# Predictions of a model fitted to DFT for real and hypothetical materials (not calculations)

compound; space group; method; electron band mass [m0]
orthorhombic Ba₅PtAs₂O; Cmc2₁; ML-r2SCAN+rVV10; 0.75
Ba12Sr4CoSn3S20; Cc; ML-r2SCAN+rVV10; 9.1
rhombohedral Ca₃VO₄; R3̄m; ML-r2SCAN+U; 1.16
Zn4Cd3HgS8; P-43m; ML-r2SCAN+rVV10; 0.177
tetragonal AsP₃O₉; P4₁22; ML-r2SCAN+U; 3.0
trigonal Si₄H₆LuN₃O₇; P3₂21; ML-r2SCAN+rVV10; 0.54
orthorhombic SnIrH₅; Pna2₁; ML-DFT (r2SCAN); 0.60
trigonal Nb₃TeBr₄F₃; P3m1; ML-r2SCAN+rVV10; 4.0
trigonal MnPdSeO₆; P3̄1c; ML-r2SCAN+U; 3.0
monoclinic NaCd₂(SeO₃)₂(OH); P2₁/c; ML-DFT (r2SCAN); 1.40
orthorhombic tetrafluorophosphorane (PHF₄); Pbcm; ML-DFT (r2SCAN); 1.30
monoclinic CuAl₂O(LaO₃)₂; C2/m; ML-DFT (r2SCAN); 6.3
rhombohedral Cs₂Rb₄Cd₄SiAs₆; R3m; ML-r2SCAN+rVV10; 0.152
monoclinic AlCr₂F₆; C2; ML-r2SCAN+U; 9.6
trigonal SnThS₄; P3̄m1; ML-r2SCAN+rVV10; 0.55
monoclinic Cs₂Bi₂NpSe₆; C2/m; ML-r2SCAN+rVV10; 15.3